ML-r²SCAN gives the point defect V_In^0 in Y2Lu5Zr6In3O3 [Cmcm, #63] (indium chemical potential at its upper limit) a formation energy of 3.42 eV.
ML-r²SCAN gives a dilute solid solution of barium in bcc gallium [Im-3m, #229] a heat of solution from its element of 1.18 eV.